trigonal WMg₂O₃ (No. 164) by ML-r2SCAN (remark: without LO-TO splitting) -> highest Γ-point phonon frequency 636 cm⁻¹
As₀.₁₈Te₀.₁₅Se₀.₆₇ glass by ML-r²SCAN with HSE06's shift (remark: a learned potential made the glass; this method failed a lab check) -> predicted Tauc gap 1.15 eV
Tl3NpSn2S6 (C2/m), Tl migration by the interstitial mechanism, path: the easiest by ML-r²SCAN+rVV10 on a learned potential's paths -> migration energy 0.30 eV
silicon phosphorus oxynitride glass (P/(Si+P) = 0.13, N/(N+O) = 0.16) by ML-r²SCAN with HSE06's shift (remark: a learned potential made the glass; this method failed a lab check) -> predicted Tauc gap 6.13 eV
V3Pd5 (Cmmm), (010) surface by ML-r2SCAN -> WF 4.48 eV
film of tetragonal Ti₅Te₄(100) on trigonal Si₃N₄(101̄0) by ML-r²SCAN+rVV10 with HSE06 band edges (remark: this method failed a lab check) -> n-type barrier height 3.68 eV
tetragonal TiFe₈ (No. 139) by ML-PBEsol -> ρ(300 K) 19.6 micro-ohm cm
rhombohedral NaGaO₂ (sodium metagallate) (No. 166) by ML-r2SCAN -> optical permittivity ε_opt 3.30
tetragonal TlPd₅S(110) (No. 123) by ML-r2SCAN -> WF 4.56 eV
Rb5Ho3S3O16 (Pmn21) by ML-r²SCAN+rVV10 (remark: 4f levels left out) -> predicted band gap 5.16 eV
orthorhombic NiGe (nickel monogermanide) (No. 62), (011) facet by ML-r2SCAN -> NH₃ adsorption energy using the regularized-restored SCAN (r²SCAN) functional -0.73 eV
BeS (P63mc), Be migration by the vacancy mechanism, charge: 2, path: the easiest by ML-HSE06 on a learned potential's paths -> migration energy 1.51 eV